compound & method & remark & elastic modulus (E) [GPa] \\
\hline
amorphous Te49Bi39Zr12 oxide & ML-r2SCAN+rVV10 & a learned potential made the glass & 46 \\
non-crystalline (TiO$_2$)$_{0.78}$(La$_2$O$_3$)$_{0.11}$(Nb$_2$O$_5$)$_{0.11}$ & ML-r2SCAN+rVV10 & a learned potential made the glass & 105 \\
non-crystalline Si$_{0.73}$Y$_{0.27}$O$_{1.548}$N$_{0.211}$ & ML-r2SCAN+rVV10 & a learned potential made the glass & 93 \\
non-crystalline (HfO$_2$)$_{0.471}$(Y$_2$O$_3$)$_{0.178}$(GeO$_2$)$_{0.255}$(Al$_2$O$_3$)$_{0.096}$ & ML-r2SCAN+rVV10 & a learned potential made the glass & 122 \\
amorphous Hf91La9 oxynitride with 12% N & ML-r2SCAN+rVV10 & a learned potential made the glass & 145 \\
amorphous B66Zn34 oxide & ML-r2SCAN+rVV10 & a learned potential made the glass & 59 \\
non-crystalline (In$_2$O$_3$)$_{0.299}$(SnO$_2$)$_{0.416}$(ZnO)$_{0.286}$ & ML-r2SCAN+rVV10 & a learned potential made the glass & 112 \\
amorphous Co42Fe23B35 & ML-DFT (r2SCAN) & a learned potential made the glass; the modulus is about 15% above a fully relaxed glass's & 215 \\